Machine-learning estimates, not calculations

formula & case & theory & pairing energy (positive if bound) for $\mathrm{La_{Al}}^{0}$ + $\mathrm{N_{i}}^{0}$ -> ($\mathrm{La_{Al}}$–$\mathrm{N_{i}}$)$^{0}$ [eV] \\
\hline
wurtzite AlN & complex formed by a lanthanum atom occupying an aluminum lattice site and the nitrogen self-interstitial & ML-predicted HSE & 0.46 \\